* Mg<sub>2</sub>ZnSbAs (P2/c), Sb<sub>i</sub> migration, ion charge: 2, path: the easiest: ML-r2SCAN on a learned potential's paths diffusion barrier 0.48 eV
* Y<sub>3</sub>Co<sub>3</sub>Pt<sub>14</sub>Rh<sub>8</sub> (100) (Pm): ML-RPBE ΔE_H (RPBE) -0.54 eV
* BaLaNbO<sub>5</sub> (P4/nmm): ML-DFT (r2SCAN) modulus of rigidity 39.7 GPa
* AcPt<sub>2</sub>In (10-12) (P6<sub>3</sub>/mmc): ML-DFT (r2SCAN) vacuum work function 3.53 eV
* amorphous Cu49Si36B15 oxynitride with 31% N: ML-r2SCAN+rVV10 (remark: a learned potential made the glass) formation energy relative to the pure elements -1.67 eV per atom
* Ga<sub>27</sub>As<sub>26</sub>N (P1), substitutional Mg on the Ga site: ML-r2SCAN with HSE06 band edges (remark: further charges may be stable) (0/-) acceptor level above the valence band 0.04 eV
* film of largely disordered PtTi on amorphous Al<sub>2</sub>O<sub>3</sub>, interfacial oxygen 2 nm⁻²: ML-DFT (r2SCAN) (remark: a learned potential made the glass) unrelaxed work of adhesion 3.34 J m⁻²
* Sn(101)/α-In<sub>2</sub>Se<sub>3</sub> monolayer (octahedral In down) junction: ML-r2SCAN+rVV10 with HSE06 band edges (remark: this method failed a lab check) Schottky barrier Φ<sub>n</sub> -0.46 eV
* AlZn on amorphous SiO2: ML-DFT (r2SCAN) (remark: a learned potential made the glass; this method failed a lab check) effective metal work function 4.00 eV
* BaCaS<sub>2</sub> (P-3m1), at 300 kelvin: ML-DFT (r2SCAN) κ<sub>L</sub> (isotopically pure) 4.7 W/mK
* Mn<sub>4</sub>O<sub>3</sub>F<sub>5</sub> (Cmcm): ML-r2SCAN+U electron band mass 2.04 m₀
* K2NaFeO3 (C2/m), (51-1) surface: ML-DFT (r2SCAN) E<sub>surf</sub> 0.57 J m⁻²
* MoAgMg<sub>2</sub> (P4/mmm): ML-DFT (r2SCAN) predicted band gap E<sub>g</sub> 0.00 eV
* Bi<sub>2</sub>Te<sub>2</sub>O<sub>5</sub>(TeO<sub>3</sub>)<sub>2</sub> (P2<sub>1</sub>/c), substitutional N on the Te site: ML-hybrid DFT (HSE06) (remark: further charges may be stable) (0/-) acceptor level above the valence band 1.29 eV
* body-centered cubic niobium, dilute limit of Mo doping: ML-DFT (r2SCAN) heat of solution with respect to the pure elemental solute -0.27 eV
* RuAl(110) deposited on TiAl-terminated Ti<sub>3</sub>AlN(111): ML-r2SCAN+rVV10 (remark: this method failed a lab check) work of separation 5.04 J m⁻²